Compound & Space group & Functional & Electron mass (in the ab plane) [m_e] \\
\hline
Mg3SF3 & P31 & ML-r2SCAN & 1.29 \\
NaPtP3O9 & R3 & ML-r2SCAN+U & 8.9 \\
MgNd2Te4 & I4/mmm & ML-r2SCAN & 0.236 \\
TlCsB2F8 & R-3 & ML-r2SCAN & 0.99 \\
ZnGa2Te4 & I-4 & ML-r2SCAN+rVV10 & 0.35 \\
V3BrPo6 & P63/mcm & ML-r2SCAN & 1.28 \\
ordered Np2GeSe1.5S1.5 & P3m1 & ML-r2SCAN+rVV10 & 1.22 \\
Ba2ZnO3 & P-3m1 & ML-r2SCAN & 0.59 \\
GaNiIO6 & P4mm & ML-r2SCAN & 0.35 \\
Al2K3H9 & R-3c & ML-r2SCAN & 0.54 \\
SrRaTe4 & P4/nbm & ML-r2SCAN+rVV10 & 0.33 \\
MoAl2TaO6 & R3 & ML-r2SCAN+U & 5.6 \\
ScY3K4S8 & R-3m & ML-r2SCAN+rVV10 & 0.63 \\
AgRhMo2O8 & P-3m1 & ML-r2SCAN & 2.26 \\
NaGeAs & P63mc & ML-r2SCAN+rVV10 & 0.205 \\
HfSiVO6 & P42nm & ML-r2SCAN+U & 9.1 \\
LaBa2O3Cl & P4/nmm & ML-r2SCAN & 0.52 \\
HgBe4S5 & R3m & ML-r2SCAN & 0.39 \\
LaSrS2F & P4/nmm & ML-r2SCAN & 0.30 \\
Zn2CsRbO3 & P-3 & ML-r2SCAN & 0.31 \\
CoLi7N4 & P42/nmc & ML-r2SCAN & 2.87 \\
C7H3N2AgO6 & P3121 & ML-r2SCAN+rVV10 & 6.7 \\
InNb3P6O24 & R3 & ML-r2SCAN+U & 7.9 \\
CuK2Li3Sb2 & R-3m & ML-r2SCAN+rVV10 & 0.42 \\